formula, symmetry, system, theory, result
Co2PuGe2, No. 139, (112) surface plane, ML-DFT (r2SCAN), specific surface energy 1.4 J/m²
Gd2SiI2, No. 166, -, ML-r2SCAN+D4, estimated band gap 0.3 eV
C11H9Br2NO6, No. 2, -, ML-r2SCAN+rVV10, estimated band gap 2.5 eV
P63mc CdSe(11-20) on P42/mnm TiO2(110), -, -, ML-r2SCAN+rVV10 with HSE06 band edges, valence band lineup (film measured from the substrate) 2.0 eV